{"formula": "orthorhombic Na2S5", "sg": "No. 62", "xc": "ML-r2SCAN+rVV10", "remark": "without LO-TO splitting", "highest-frequency Γ mode without LO–TO splitting [cm⁻¹]": 517}
{"formula": "monoclinic C11H19NO", "sg": "No. 4", "xc": "ML-r2SCAN", "remark": "without LO-TO splitting", "highest-frequency Γ mode without LO–TO splitting [cm⁻¹]": 3173}
{"formula": "triclinic CdEr4P2Pb2S13", "sg": "No. 2", "xc": "ML-r2SCAN+rVV10", "remark": "without LO-TO splitting", "highest-frequency Γ mode without LO–TO splitting [cm⁻¹]": 547}
{"formula": "triclinic ordered KRb0.5Na1.5PO4", "sg": "No. 1", "xc": "ML-r2SCAN", "remark": "without LO-TO splitting", "highest-frequency Γ mode without LO–TO splitting [cm⁻¹]": 1070}
{"formula": "orthorhombic B6Mg4O12Se", "sg": "No. 58", "xc": "ML-r2SCAN", "remark": "without LO-TO splitting", "highest-frequency Γ mode without LO–TO splitting [cm⁻¹]": 1335}
{"formula": "V2WSe4S2", "sg": "P3m1", "xc": "ML-r2SCANh", "remark": "without LO-TO splitting", "highest-frequency Γ mode without LO–TO splitting [cm⁻¹]": 428}
{"formula": "Fe2TiSn", "sg": "Fm-3m", "xc": "ML-r2SCAN", "remark": "without LO-TO splitting", "highest-frequency Γ mode without LO–TO splitting [cm⁻¹]": 253}
{"formula": "triclinic O12Si5Zn2", "sg": "No. 1", "xc": "ML-r2SCAN", "remark": "without LO-TO splitting", "highest-frequency Γ mode without LO–TO splitting [cm⁻¹]": 1187}
{"formula": "orthorhombic Ge2Li2NiPt7Ti4", "sg": "No. 66", "xc": "ML-r2SCAN", "remark": "without LO-TO splitting", "highest-frequency Γ mode without LO–TO splitting [cm⁻¹]": 371}
{"formula": "K3NbO(VO4)2", "sg": "Pnma", "xc": "ML-r2SCANh", "remark": "without LO-TO splitting", "highest-frequency Γ mode without LO–TO splitting [cm⁻¹]": 1046}
{"formula": "monoclinic MgNa2O8SrV2", "sg": "No. 15", "xc": "ML-r2SCAN+U", "remark": "without LO-TO splitting", "highest-frequency Γ mode without LO–TO splitting [cm⁻¹]": 938}
{"formula": "rhombohedral AsIr6PSi5Ta4", "sg": "No. 160", "xc": "ML-r2SCAN", "remark": "without LO-TO splitting", "highest-frequency Γ mode without LO–TO splitting [cm⁻¹]": 413}
{"formula": "V2TeBr2", "sg": "P-3m1", "xc": "ML-HSEsol", "remark": "without LO-TO splitting", "highest-frequency Γ mode without LO–TO splitting [cm⁻¹]": 249}
{"formula": "monoclinic Ac6Ge6O35Sr12", "sg": "No. 14", "xc": "ML-r2SCAN", "remark": "without LO-TO splitting", "highest-frequency Γ mode without LO–TO splitting [cm⁻¹]": 807}
{"formula": "CsPO2NH", "sg": "R-3", "xc": "ML-r2SCAN", "remark": "without LO-TO splitting", "highest-frequency Γ mode without LO–TO splitting [cm⁻¹]": 3304}
{"formula": "G-phase Ge7Mg6Ni16", "xc": "ML-r2SCAN", "remark": "without LO-TO splitting", "highest-frequency Γ mode without LO–TO splitting [cm⁻¹]": 326}